According to ML-r²SCAN+rVV10, the neutral Cl vacancy (V_Cl) in Ac2Nd2Cl (space group P4/mmm, no. 123) (in the chlorine-rich limit) has a formation energy of 4.25 eV.
At the ML-r²SCAN+U level, the neutral Ni vacancy (V_Ni) in spinel Ni2GeO4 (in the nickel-rich limit) shows a formation energy of 5.02 eV.
At the ML-r2SCAN meta-GGA level, the neutral S vacancy (V_S) in Rb2UPuS4 (space group P2/m, no. 10) (in the sulfur-rich limit) shows a formation energy of 4.83 eV.
According to ML-r2SCAN meta-GGA, the neutral Cu vacancy (V_Cu) in Cu2HgGeSeS3 (space group Cm, no. 8) (in the copper-rich limit) has a formation energy of 0.42 eV.
At the ML-r²SCAN+U level, the neutral Zn vacancy (V_Zn) in ZnNi2O4 (space group I41/a, no. 88) (in the zinc-rich limit) shows a formation energy of 5.10 eV.
At the ML-r²SCAN+rVV10 level, the neutral P vacancy (V_P) in Sr2P2O6 (space group P21/c, no. 14) (in the phosphorus-rich limit) shows a formation energy of 7.63 eV.
According to ML-r²SCAN+rVV10, the neutral S vacancy (V_S) in Sr6Mg2Sb2S5 (space group R-3m, no. 166) (in the sulfur-rich limit) has a formation energy of 5.43 eV.
At the ML-r2SCAN meta-GGA level, the neutral Se vacancy (V_Se) in BiInOSe2 (space group Aem2, no. 39) (in the selenium-rich limit) shows a formation energy of 1.90 eV.
According to ML-r2SCAN meta-GGA, the neutral O vacancy (V_O) in YIn5(BO3)6 (space group P-3, no. 147) (in the oxygen-rich limit) has a formation energy of 5.66 eV.
According to ML-r2SCAN meta-GGA, the neutral N vacancy (V_N) in Zr4Sn2CN (space group P-3m1, no. 164) (in the nitrogen-rich limit) has a formation energy of 3.99 eV.
At the ML-r²SCAN+rVV10 level, the neutral S vacancy (V_S) in Sr5As2S2 (space group C2/m, no. 12) (in the sulfur-rich limit) shows a formation energy of 5.15 eV.
At the ML-r2SCAN meta-GGA level, a neutral Hg vacancy in Mn2HgAuS4 (space group Pmn21) (Hg-rich) shows a formation energy of 1.71 eV.
According to ML-r²SCAN+U, the neutral O vacancy (V_O) in K2MgNiGe2O7 (space group P312, no. 149) (in the oxygen-rich limit) has a formation energy of 4.04 eV.
According to ML-r2SCAN meta-GGA, the neutral In vacancy (V_In) in In4Bi3Sb3Pd2 (space group P2/m, no. 10) (in the indium-rich limit) has a formation energy of 0.74 eV.
According to ML-r²SCAN+rVV10, the neutral N vacancy (V_N) in C12H8Br2FeN4 (space group Pnnm, no. 58) (in the nitrogen-rich limit) has a formation energy of 2.49 eV.
According to ML-r2SCAN meta-GGA, a neutral N vacancy in Ho3N2 (space group P-3m1) (N-rich) has a formation energy of 4.71 eV.
According to ML-r2SCAN meta-GGA, the neutral O vacancy (V_O) in Ni5Ta3O12 (space group R-3, no. 148) (in the oxygen-rich limit) has a formation energy of 4.12 eV.
According to ML-r2SCAN meta-GGA, the neutral S vacancy (V_S) in Gd10S19 (space group P42/n, no. 86) (in the sulfur-rich limit) has a formation energy of 0.93 eV.
According to ML-r2SCAN meta-GGA, the neutral Al vacancy (V_Al) in Pb2Al3O6 (space group C2/c, no. 15) (in the aluminum-rich limit) has a formation energy of 8.24 eV.
According to ML-r2SCAN meta-GGA, the neutral Fe vacancy (V_Fe) in TaFeCoNi (space group Pmmm, no. 47) (in the iron-rich limit) has a formation energy of 2.02 eV.
According to ML-r²SCAN+U, the neutral Ce vacancy (V_Ce) in CsCeTa2O7 (space group P4/mmm, no. 123) (in the cerium-rich limit) has a formation energy of 7.00 eV.
According to ML-r²SCAN+rVV10, the neutral Cd vacancy (V_Cd) in C12H11CdF2N5O3 (space group P-1, no. 2) (in the cadmium-rich limit) has a formation energy of 5.36 eV.
At the ML-r2SCAN meta-GGA level, the neutral Ca vacancy (V_Ca) in Cr5Ca3 (space group I4/mcm, no. 140) (in the calcium-rich limit) shows a formation energy of 1.49 eV.
At the ML-r²SCAN+rVV10 level, a neutral Te vacancy in LiInTe2 (space group I-42d) (Te-rich) shows a formation energy of 2.24 eV.
According to ML-r2SCAN meta-GGA, the neutral Sc vacancy (V_Sc) in AgScO2 (space group R-3m, no. 166) (in the scandium-rich limit) has a formation energy of 13.00 eV.
According to ML-r²SCAN+rVV10, the neutral Ni vacancy (V_Ni) in SrLa2NiS2 (space group Cmcm, no. 63) (in the nickel-rich limit) has a formation energy of 0.40 eV.
At the ML-r²SCAN+rVV10 level, a neutral Rb vacancy in RbK4At5 (space group Immm) (Rb-rich) shows a formation energy of 4.09 eV.
According to ML-r2SCAN meta-GGA, the neutral B vacancy (V_B) in Ba2MgCd2B2SeS7 (space group C2/m, no. 12) (in the boron-rich limit) has a formation energy of 3.17 eV.
According to ML-r2SCAN meta-GGA, the neutral Rh vacancy (V_Rh) in YScAgPtRh4 (space group I4/mmm, no. 139) (in the rhodium-rich limit) has a formation energy of 0.98 eV.
At the ML-r2SCAN meta-GGA level, the neutral Na vacancy (V_Na) in Na2MgRhN2O2 (space group Cm, no. 8) (in the sodium-rich limit) shows a formation energy of 2.02 eV.
According to ML-r2SCAN meta-GGA, the neutral Ir vacancy (V_Ir) in La4IrS3 (space group I4/mmm, no. 139) (in the iridium-rich limit) has a formation energy of 1.14 eV.
At the ML-r2SCAN meta-GGA level, the neutral Ir vacancy (V_Ir) in Sc6FeIr5 (space group Immm, no. 71) (in the iridium-rich limit) shows a formation energy of 1.96 eV.